According to an ML model of a learned potential, melt-quenched amorphous Sb45Se55 (at.%) has a density of 5.26 g/cm³.

According to an ML model of a learned potential, amorphous Ti76Si24 oxide has a density of 3.67 g/cm³.

According to an ML model of a learned potential, amorphous As84Y16 oxynitride with 9% N has a density of 4.00 g/cm³.

At the ML model of a learned potential level, amorphous Si68Mg16La8Ti8 oxide shows a density of 2.72 g/cm³.

According to an ML model of a learned potential, melt-quenched amorphous As43Sb15Se42 (at.%) has a density of 4.65 g/cm³.

According to an ML model of a learned potential, amorphous Si74Ta20Sr6 oxynitride with 21% N has a density of 3.66 g/cm³.

According to an ML model of a learned potential, melt-quenched amorphous As40Sb16Se44 (at.%) has a density of 4.66 g/cm³.

At the ML model of a learned potential level, melt-quenched amorphous Ta2O5–La2O3–Al2O3 (38 mol% Ta2O5, 37 mol% La2O3, 25 mol% Al2O3) shows a density of 6.09 g/cm³.